## La2Pt5Cu5 (Pmmm)
ML-r²SCAN results
reflectance (λ = 633 nm): 61.4 %

## Co3PtGa4 (P4/mmm)
ML-r²SCAN results
reflectance (λ = 633 nm): 46.2 %

## Pt<sub>2</sub>AuZn<sub>4</sub> (I4/mmm)
ML-r²SCAN results
reflectance (λ = 633 nm): 73.7 %

## SrCd<sub>2</sub>Al<sub>2</sub> (P2<sub>1</sub>/m)
ML-r²SCAN results
reflectance (λ = 633 nm): 54.7 %

## Zr<sub>8</sub>Si (I4/mmm)
ML-r²SCAN results
reflectance (λ = 633 nm): 60.2 %

## BaPd<sub>8</sub>Te<sub>2</sub> (C2/m)
ML-r²SCAN results
reflectance (λ = 633 nm): 54.5 %

## Sn3Bi2As5 (P63/mmc)
ML-r2SCAN+rVV10 results
reflectance (λ = 633 nm): 74.4 %

## La<sub>3</sub>Ru<sub>3</sub>Ga (Cmcm)
ML-r²SCAN results
reflectance (λ = 633 nm): 57.7 %

## ZnPtSi<sub>2</sub> (Cmcm)
ML-r²SCAN results
reflectance (λ = 633 nm): 50.7 %

## Ca3Zr8Sb36Pd4 (P2/m)
ML-r²SCAN results
reflectance (λ = 633 nm): 57.5 %

## Y8ZnSe4S3 (R-3m)
ML-r²SCAN results
reflectance (λ = 633 nm): 48.7 %

## Ga<sub>3</sub>Cu<sub>8</sub>SiSn<sub>2</sub>Pt<sub>4</sub> (Amm2)
ML-r²SCAN results
reflectance (λ = 633 nm): 63.4 %

## Sn<sub>5</sub>RhZn<sub>4</sub> (P4/mmm)
ML-r²SCAN results
reflectance (λ = 633 nm): 73.8 %

## Y<sub>4</sub>Mg<sub>3</sub>Zr<sub>6</sub>Zn<sub>2</sub>Mo<sub>5</sub> (P4/mmm)
ML-r²SCAN results
reflectance (λ = 633 nm): 55.9 %

## Mg<sub>2</sub>IrAu<sub>2</sub> (C2/c)
ML-r²SCAN results
reflectance (λ = 633 nm): 58.8 %

## Nb<sub>3</sub>PdAg (I4mm)
ML-r²SCAN results
reflectance (λ = 633 nm): 59.0 %